| formula | symmetry | system | functional | remark | result |
|---|---|---|---|---|---|
| NbGaBa₂O₆ | R3̄m, rhombohedral | - | ML-r²SCAN | - | static dielectric constant κ 32.1 |
| InSr₂O₃Br | Fmm2, orthorhombic | 300 K | ML-r2SCAN+U+rVV10 | - | monoisotopic lattice thermal conductivity 2.28 W m⁻¹ K⁻¹ |
| Ag₂CuCd₂Cl₅ | Amm2, orthorhombic | - | ML-r2SCAN+rVV10 | - | estimated Eg 0.61 eV |
| CuYO₂ | R3̄m, rhombohedral | magnesium interstitial (Mgᵢ) | ML-r2SCAN with HSE06 band edges | further charges may be stable | (0/−) charge transition level above the VBM 2.95 eV |